# Surrogate-model predictions (not first-principles results)

Fe3SbO3 (space group P42nm)
functional: ML-r²SCAN
spin polarization at E_F: -12 %

Ag3 Ti2 (space group P4/m)
functional: ML-r²SCAN
σ_abs/V for a small spherical nanoparticle in water at λ = 700–1350 nm: 4.7 μm²/μm³

Au1 B1 Pt2 Yb1 (space group P4mm)
functional: ML-r²SCAN
spectral reflectance R(λ) at 650 nm: 55 %

Pt3InSn2 (space group P-3m1)
functional: ML-r²SCAN
ħω_p,min: 5.6 eV

H12 Hf10 S7 Sn5 (space group P2/m)
functional: ML-r2SCAN+rVV10
crystal density: 8.5 g cm⁻³

Ru13 Si3 (space group Pmm2)
functional: ML-r²SCAN
RMS Fermi velocity: 2.7 ×10⁵ m/s

ordered Sc₀.₁₂₅Ga₀.₈₇₅N (space group Cm), point defect Zr_{Sc}
functional: ML-HSE06
remark: further charges may be stable
(+1/0) charge transition level below the CBM: 0.0 eV

Br24 Ca2 Ge6 Mn3 Pb1 (space group P-1)
functional: ML-r2SCAN+U+rVV10 shifted to the HSE06 gap
direct-transition absorption coefficient α(589 nm): 0 per μm

B2 Ba3 Ca3 Mg1 S10 (space group C2/c)
functional: ML-HSE06
double refraction: 0.04

IrAuGa (space group Pnma)
functional: ML-r²SCAN
unscreened Drude plasma energy: 4.6 eV

Cu1 In1 Si1 (space group P4/nmm)
functional: ML-r²SCAN
crystal density: 6.4 g cm⁻³

B25 Mg2 (space group P-4n2)
functional: ML-r²SCAN
isochoric specific heat capacity (298 K): 1.0 J/(g K)

Cu2 La1 Mg8 Nb1 Pt8 (space group I4/mmm)
functional: ML-r²SCAN
imaginary part of the interband dielectric function at 5 eV: 5.9

BaYb2CoS5 (space group Pnma)
functional: ML-r2SCAN+U
heat of formation with spin-orbit effects included: -1.9 eV per atom

S4 Sc2 Tm1 (space group Cmcm)
functional: ML-r²SCAN
imaginary part of the interband dielectric function at 0.5 eV: 8

As1 N1 Tl2 (space group I-42d)
functional: ML-HSE06
net magnetization: 0.00 μB per atom